Surrogate-model predictions

| Formula | Case | Method | Remark | Result |
|---|---|---|---|---|
| InP | Be incorporated on the In sublattice paired with Cl incorporated on the P sublattice | estimated HSE | shallow levels aren't counted | transition level ε(-1/0) measured from the VBM 1.35 eV |
| α-Al2O3 | P incorporated on the O sublattice paired with Se incorporated on the O sublattice | ML-HSE | shallow levels aren't counted | transition level ε(+4/+5) measured from the VBM 0.78 eV |
| baddeleyite-type HfO2 | Cr interstitial defect paired with a F interstitial defect | ML-estimated HSE | shallow levels aren't counted | transition level ε(-3/-2) measured from the VBM 5.6 eV |
| Si | Cl interstitial defect paired with a Na interstitial defect | ML-HSE | shallow levels aren't counted | transition level ε(+1/+2) measured from the VBM 0.7 eV |